# Estimates from a network trained on simulations for materials that may not exist

Calculations on La₉SnC₂F₁₅ in C2/c, No. 15 with ML-DFT-r2SCAN yield a static dielectric constant of 17.8. Calculations on CaF₂(111) on a Ba₃GeO₅(001) (I4/mcm) substrate with ML-r2SCAN+rVV10 (remark: this method failed a lab check) yield a work of separation of 0.58 J/m². Calculations on an InGaN₂(100) [wurtzite (11-20)]/BaSrTi₂O₆(110) [perovskite (100)] heterostructure with ML-r2SCAN+rVV10 with HSE06 band edges yield a valence offset (film less substrate) of 1.26 eV. With ML-DFT-r2SCAN, we obtain for the Ag₃Ru/a-SiO₂ interface (remark: a learned potential made the glass; this method failed a lab check) an effective work function of 4.02 eV.